Please note that all values here are machine-learned estimates of the indicated method's results, not actual calculations or measurements. Some random noise has been added.

The table lists the surrogate HSE06 binding energy (positive if they attract) (between neutral defects) for the Pt–Ni complex (Pt_{i}–Ni_{i}) in α-germanium as about 0.7 eV.
Using surrogate HSE06, we find that the pair binding energy for neutral pair from neutral constituents (positive means attraction) for the Al_i-Be_Ge complex in zinc-blende SiGe (compositionally ordered alloy) is 2.35 eV.
System: the complex formed when a single copper interstitial joins a vacancy whose nearest neighbours include two Al in diamond cubic Si (Fd-3m); functional: surrogate HSE06; trapping energy (energy released when the neutral cluster binds one more neutral interstitial): about 2.9 eV.
Note on a pair made of interstitial Ru and interstitial Ru in Ge: pairing energy for neutral defects (positive = bound) with surrogate HSE06 is 1.18 eV.
At the surrogate HSE06 level, the total cluster binding energy for the vacancy-dopant cluster Sb2C2V in α-germanium (remark: all defects neutral) is about 3.4 eV.
For an interstitial palladium atom trapped by a cluster of three Al substituted next to a vacancy in diamond cubic Si (Fd-3m) (remark: all defects neutral), the surrogate HSE06 binding energy of the added interstitial is 2.75 eV.
Turning to the complex formed when the B_i defect joins the vacancy-dopant cluster C2V in diamond cubic silicon (remark: all defects neutral), the surrogate HSE06 binding energy of the added interstitial amounts to about 5.10 eV.
Surrogate HSE06 trapping energy (energy released when the neutral cluster binds one more neutral interstitial) for the complex formed when an extra oxygen atom between lattice sites joins a vacancy decorated with two Zn on adjacent substitutional sites in diamond-cubic Ge (Fd-3m): 1.8 eV.
In this work, the overall binding energy for the vacancy-dopant cluster Al2Te2V in diamond-cubic germanium (Fd-3m) (remark: all defects neutral) at the surrogate HSE06 level is 5.7 eV.
For In on Ge's site next to interstitial Ru in diamond-cubic Ge (Fd-3m), the association energy (neutral pair from neutral constituents, isolated defects minus complex) at the surrogate HSE06 level of theory is about 0.7 eV.
Method: surrogate HSE06; property: E_b (neutral pair from neutral constituents, positive = bound); structure: a Be_Ge-Zn_i pair in zinc-blende SiGe (#216, modeled as an ordered alloy); value: 2.11 eV.
